Estimated by a model fitted to DFT

compound; symmetry; system; theory; result
diamond-cubic Ge; Fd-3m; P on Ge's site next to interstitial Co; ML-HSE06; pair binding energy (> 0 is attractive) for n-type limit, EF = Ec -0.11 eV
monoclinic hafnium dioxide; P2_1/c, no. 14; complex formed by an interstitial F atom and an interstitial Li atom; surrogate HSE06; pair binding energy (> 0 is attractive) for neutral defects 4.83 eV
hexagonal La2O3; P-3m1; vacancy of La next to interstitial Cl; estimated HSE06; pair binding energy (> 0 is attractive) for neutral defects 3.5 eV
zinc blende gallium monoarsenide; -; complex formed by an In-on-Ga substitution and an interstitial N atom; ML-HSE06; pair binding energy (> 0 is attractive) for neutral defects 0.09 eV
β-trisilicon tetranitride; -; complex formed by a Ca-on-Si substitution and a Ca-on-Si substitution; ML-HSE06; pair binding energy (> 0 is attractive) for Ca_Si^1- + Ca_Si^1- -> (Ca_Si–Ca_Si)^2- 0.47 eV
wurtzite gallium mononitride; -; complex formed by an interstitial Fe atom and interstitial Ga; ML-estimated HSE06; pair binding energy (> 0 is attractive) for EF = Ev + Eg/2 -0.35 eV
wurtzite aluminium nitride; P6_3mc, no. 186; complex formed by a Mn-on-Al substitution and an interstitial Li atom; ML-estimated HSE06; pair binding energy (> 0 is attractive) for Mn_Al^2+ + Li_i^1+ -> (Mn_Al–Li_i)^3+ -1.07 eV
theta-aluminium oxide; C2/m, no. 12; complex formed by an O-on-Al antisite and a P-on-Al substitution; surrogate HSE06; pair binding energy (> 0 is attractive) for neutral defects 3.4 eV